Formula; Space group; Case; Theory; Result
LaMg4ZrN5; C2221; at 300 K; ML-r²SCAN; phonon thermal conductivity of the isotopically pure crystal 4.5 W/m·K
La3Ga5ThO14; P321; for T = 300 K; ML-r²SCAN; phonon thermal conductivity of the isotopically pure crystal 1.39 W/m·K
AlGeTe3; P-31m; -; ML-r²SCAN+rVV10; r2SCAN-BTE orientationally averaged lattice thermal conductivity at 300 K in the isotopically pure limit 3.9 W/m·K
BiSb3Te6; P21/m; for T = 300 K; ML-r²SCAN+rVV10; phonon thermal conductivity of the isotopically pure crystal 0.60 W/m·K
Ni2TiO4; P4322; -; ML-r²SCAN; r2SCAN-BTE orientationally averaged lattice thermal conductivity at 300 K in the isotopically pure limit 13.8 W/m·K
Al2Fe4Se4O5; Pc; -; ML-r²SCAN; r2SCAN-BTE orientationally averaged lattice thermal conductivity at 300 K in the isotopically pure limit 4.7 W/m·K
PbBaSe2; P21/c; temperature: 300; ML-r²SCAN+rVV10; r2SCAN-BTE orientationally averaged lattice thermal conductivity at 300 K in the isotopically pure limit 0.89 W/m·K
TaSi4N7; F-43m; at 300 K; ML-r²SCAN; phonon thermal conductivity of the isotopically pure crystal 38 W/m·K
Cu3Ga3Al2P2Se6; I-43m; -; ML-r²SCAN; r2SCAN-BTE orientationally averaged lattice thermal conductivity at 300 K in the isotopically pure limit 7.8 W/m·K
KBeP; P63/mmc; at 300 K; ML-r²SCAN; phonon thermal conductivity of the isotopically pure crystal 15.0 W/m·K
Rb2NaSmF6; Fm-3m; at 300 K; ML-r²SCAN; phonon thermal conductivity of the isotopically pure crystal 0.94 W/m·K
LiRa3Ti5Ta3O21; Cmc21; -; ML-r²SCAN; r2SCAN-BTE orientationally averaged lattice thermal conductivity at 300 K in the isotopically pure limit 1.97 W/m·K
MgTl2S2I2; R-3m; temperature: 300; ML-r²SCAN+rVV10; r2SCAN-BTE orientationally averaged lattice thermal conductivity at 300 K in the isotopically pure limit 1.09 W/m·K
ZnInPSe; R3m; for T = 300 K; ML-r²SCAN; phonon thermal conductivity of the isotopically pure crystal 14.8 W/m·K
Sr2Zn3Ga2Te2S12; R3; -; ML-r²SCAN; r2SCAN-BTE orientationally averaged lattice thermal conductivity at 300 K in the isotopically pure limit 0.66 W/m·K
NaSbSe2; I-4; for T = 300 K; ML-r²SCAN+rVV10; phonon thermal conductivity of the isotopically pure crystal 0.62 W/m·K
KPN2; I-42d; -; ML-r²SCAN; r2SCAN-BTE orientationally averaged lattice thermal conductivity at 300 K in the isotopically pure limit 14.4 W/m·K
BaMn2Bi2; I4/mmm; at 300 K; ML-r²SCAN; phonon thermal conductivity of the isotopically pure crystal 1.66 W/m·K
SmRhSe3; Pnma; -; ML-r²SCAN; r2SCAN-BTE orientationally averaged lattice thermal conductivity at 300 K in the isotopically pure limit 3.6 W/m·K
BiIn3Te6; P-1; for T = 300 K; ML-r²SCAN; phonon thermal conductivity of the isotopically pure crystal 0.55 W/m·K
Sr2PtCeO6; P21/c; for T = 300 K; ML-r²SCAN; phonon thermal conductivity of the isotopically pure crystal 3.7 W/m·K
BeMnAlBO6; P21/c; at 300 K; ML-r²SCAN+rVV10; phonon thermal conductivity of the isotopically pure crystal 29.5 W/m·K
Sc3VO7; C2/m; temperature: 300; ML-r²SCAN; r2SCAN-BTE orientationally averaged lattice thermal conductivity at 300 K in the isotopically pure limit 2.89 W/m·K
Ca8Ti3SiO16; P21; -; ML-r²SCAN; r2SCAN-BTE orientationally averaged lattice thermal conductivity at 300 K in the isotopically pure limit 1.95 W/m·K
LaSc3(BO3)4; R32; -; ML-r²SCAN; r2SCAN-BTE orientationally averaged lattice thermal conductivity at 300 K in the isotopically pure limit 2.91 W/m·K
Gd8Bi2O15; P-3m1; -; ML-r²SCAN; r2SCAN-BTE orientationally averaged lattice thermal conductivity at 300 K in the isotopically pure limit 2.14 W/m·K
FrY(SeO3)2; Pnma; at 300 K; ML-r²SCAN; phonon thermal conductivity of the isotopically pure crystal 0.96 W/m·K
CsTl3Mn2Sn2Te8; P222; temperature: 300; ML-r²SCAN+rVV10; r2SCAN-BTE orientationally averaged lattice thermal conductivity at 300 K in the isotopically pure limit 0.287 W/m·K
MgTiBe2Cu2S6; Cc; -; ML-r²SCAN+rVV10; r2SCAN-BTE orientationally averaged lattice thermal conductivity at 300 K in the isotopically pure limit 4.1 W/m·K
SiAs2; P21/c; temperature: 300; ML-r²SCAN; r2SCAN-BTE orientationally averaged lattice thermal conductivity at 300 K in the isotopically pure limit 13.5 W/m·K
Rb3Y2ScSe6; C2/m; temperature: 300; ML-r²SCAN; r2SCAN-BTE orientationally averaged lattice thermal conductivity at 300 K in the isotopically pure limit 2.39 W/m·K
NaLi3Be2Ge2S8; Pc; temperature: 300; ML-r²SCAN; r2SCAN-BTE orientationally averaged lattice thermal conductivity at 300 K in the isotopically pure limit 3.5 W/m·K